| Formula | Space group | Theory | Result |
|---|---|---|---|
| La5Al4Ni10Ag6 | P4/nmm | ML-r2SCAN | elastic constant (C11) 136 GPa |
| Co2GeTe | Pmmn | ML-r2SCAN | unscreened plasma energy of free electrons 3.37 eV |